# Values estimated by a neural network for known or invented materials

Y2Lu2MgTe2S5 [Fd-3m], (111) surface by ML-r²SCAN → γ_surf 0.7 J m⁻²
InAs1−xPx (x = 0.8125)/GaAs1−xPx (x = 0.0625) heterostructure (substrate: Zn0.9375Cd0.0625Se(001)) by ML-HSE06 + SOC (remark: this method failed a lab check) → conduction band step from the first layer to the second layer 0.2 eV
Ta2Pd3 [I4/mmm, no. 139], (107)-oriented surface by ML-r²SCAN → workfunction 4.5 eV
FeCr2TeS3 [Cm, no. 8], T = 300 K by ML-r²SCAN → lattice thermal conductivity without isotope scattering 2.7 W/m-K
Ti2Ir2BiAs [Pm, no. 6], W_As center by ML-r2SCAN with HSE06 band edges (remark: further charges may be stable) → (+/0) CTL above the VBM 0.7 eV
Mn2ZnTe3 [Cc], interstitial Mn by ML-HSE (remark: further charges may be stable) → (+/0) CTL above the VBM 1.8 eV
As17Sb40Si19Te24 glass by ML-r2SCAN+rVV10 (remark: a learned potential made the glass) → mass per unit volume 5.3 g/cm3
BaUZrN6 [P-31c] by ML-r²SCAN → hole eff. mass 2.2 m₀
NbNi–a-Al2O3 interface by ML-r²SCAN (remark: a learned potential made the glass) → unrelaxed work of separation 2.2 J m⁻²
SnH3NiNa3O7P2 [P2_1/m, no. 11] by ML-r2SCAN+rVV10 and HSE06 → static εr 8
amorphous Si56Mg22Al22 oxide by ML-r²SCAN (remark: a learned potential made the glass) → E_form -3.0 eV atom⁻¹
Tl3Sn–a-ZrO2 interface by ML-r²SCAN (remark: a learned potential made the glass; this method failed a lab check) → EWF 4.0 eV
Ti4P3/AlGaSb2(110) interface by ML-r2SCAN with HSE06 band edges (remark: this method failed a lab check) → electron injection barrier 0.5 eV
crystalline Ti3AlN4–a-Al2O3 interface, with 7 interfacial O atoms per nm² by ML-r²SCAN (remark: a learned potential made the glass; this method failed a lab check) → EWF 5.8 eV
Ba(110) on VSi-ended V3Si(001) (A15 structure) by ML-r2SCAN+rVV10 (remark: this method failed a lab check) → separation work 1.9 J m⁻²
CrGeRu [Cmcm, no. 63], (150)-oriented surface by ML-RPBE → DFT (RPBE) adsorption energy for H* -0.4 eV